Task: estimate the ML-r²SCAN result for La8Co3 (space group R-3).
Answer: magnetisation 0.020 T